Estimated by a model fitted to DFT

- tetragonal TaMoN (001) on top of β-Mn-type Mo$_{3}$Al$_{2}$C (100): ML-estimated r2SCAN+rVV10 work of separation 2.8 J/m²
- TiSi$_{2}$ (010) [Cmcm] on top of hexagonal Pt$_{2}$Ge (10-10): ML-estimated r2SCAN+rVV10 work of separation 3.72 J/m²